Properties predicted by machine learning

With ML-r²SCAN+rVV10 with HSE06 band edges, we obtain for $\mathrm{O_{S}}$ in Sr$_{2}$OS (space group P3m1) (at the chemical potential limit most favorable to the defect) (remark: further charges may be stable) a formation energy with Fermi level in mid gap of 0.70 eV. With ML-r²SCAN with HSE06 band edges, we obtain for $\mathrm{Cl_{S}}$ in Ca$_{2}$InBS$_{5}$ (space group Ima2) (at the chemical potential limit most favorable to the defect) (remark: further charges may be stable) a formation energy with Fermi level in mid gap of 0.37 eV. With ML-r²SCAN with HSE06 band edges, we obtain for $\mathrm{H_{i}}$ in La$_{6}$YBi$_{2}$Rh$_{3}$O$_{18}$ (space group R$\bar{3}$m) (at the chemical potential limit most favorable to the defect) (remark: further charges may be stable) a formation energy with Fermi level in mid gap of 1.13 eV. Calculations on Li on Zn's site in AgZn2InSe4 (space group I-42m) (in the growth that favours it most) with ML-r²SCAN with HSE06 band edges (remark: further charges may be stable) yield a formation energy with Fermi level in mid gap of 0.18 eV. Calculations on interstitial H in SnGeTe2 (space group Pm) with an ML model of the study of a defect (r²SCAN+rVV10, against HSE06's band edges) (remark: further charges may be stable) yield a defect's formation energy in mid-gap, under the growth that favours it of 1.37 eV. With ML-r²SCAN with HSE06 band edges, we obtain for S on F's site in ErMoO4F (space group P21/c) (in the growth that favours it most) (remark: further charges may be stable) a formation energy with Fermi level in mid gap of 1.94 eV. With ML-r²SCAN+rVV10 with HSE06 band edges, we obtain for $\mathrm{Mn_{Te}}$ in GaTe (space group C2/m) (at the chemical potential limit most favorable to the defect) (remark: further charges may be stable) a formation energy with Fermi level in mid gap of 1.71 eV. Calculations on $\mathrm{V_{S}}$ in Na$_{2}$HgS$_{2}$ (space group I4/mmm) (at the chemical potential limit most favorable to the defect) with ML-r²SCAN with HSE06 band edges (remark: further charges may be stable) yield a formation energy with Fermi level in mid gap of 0.91 eV.